# Surrogate-model predictions for materials that may not exist

formula; symmetry; case; functional; remark; result
orthorhombic N5Si3Y; P212121, #19; substitutional magnesium on the yttrium site (Mg_Y), under the most favorable growth conditions for the defect; ML-r²SCAN with HSE06 band edges; further charges may be stable; formation energy with Fermi level in mid gap 1.53 eV
orthorhombic barium niobium oxide (Ba2Nb2O7); Cmc21, #36; substitutional tungsten on the niobium site (W_Nb), under the most favorable growth conditions for the defect; ML-r²SCAN with HSE06 band edges; further charges may be stable; formation energy with Fermi level in mid gap -1.42 eV
tetragonal Li3O4RbSi; I41/a, #88; lithium vacancy defect (Vac_Li), under the most favorable growth conditions for the defect; ML-r²SCAN with HSE06 band edges; further charges may be stable; formation energy with Fermi level in mid gap -0.21 eV
CoO3Sc perovskite; -; potassium in an interstitial position (K_i); an ML model of the study of a defect (r²SCAN, against HSE06's band edges, with one trapped carrier's self-interaction removed); further charges may be stable; defect's formation energy in mid-gap, under the growth that favours it 8.62 eV
monoclinic magnesium gallium oxide (Mg3Ga14O24); Cm, #8; gallium self-interstitial (Ga_i), under the most favorable growth conditions for the defect; ML-r²SCAN with HSE06 band edges; further charges may be stable; formation energy with Fermi level in mid gap -1.05 eV
tetragonal AlNbO6Si; P42nm, #102; gallium in an interstitial position (Ga_i); an ML model of the study of a defect (r²SCAN, against HSE06's band edges); further charges may be stable; defect's formation energy in mid-gap, under the growth that favours it -0.07 eV
Al13Ga3N16; P-1; Si on Al's site; an ML model of the study of a defect (r²SCAN, against HSE06's band edges); further charges may be stable; defect's formation energy in mid-gap, under the growth that favours it -0.25 eV
triclinic silver zinc gallium telluride (AgZn3GaTe5); P1, #1; antisite zinc on the gallium sublattice (Zn_Ga), under the most favorable growth conditions for the defect; ML-r²SCAN with HSE06 band edges; further charges may be stable; formation energy with Fermi level in mid gap -0.23 eV
hexagonal magnesium aluminum nitride (Mg6AlN5); P63/mcm, #193; aluminum vacancy defect (Vac_Al), under the most favorable growth conditions for the defect; ML-r²SCAN with HSE06 band edges; further charges may be stable; formation energy with Fermi level in mid gap 4.88 eV
KSbTe2; R-3m; Te vacancy, in the growth that favours it most; ML-r²SCAN+rVV10 with HSE06 band edges; further charges may be stable; formation energy with Fermi level in mid gap 1.26 eV
triclinic Bi8Ga16S31Te; P1, #1; sulfur vacancy defect (Vac_S), under the most favorable growth conditions for the defect; ML-r²SCAN with HSE06 band edges; further charges may be stable; formation energy with Fermi level in mid gap 1.32 eV
rhombohedral strontium lead sulfide (Sr3PbS4); R-3m, #166; substitutional vanadium on the lead site; an ML model of the study of a defect (r²SCAN, against HSE06's band edges, with one trapped carrier's self-interaction removed); further charges may be stable; defect's formation energy in mid-gap, under the growth that favours it 0.97 eV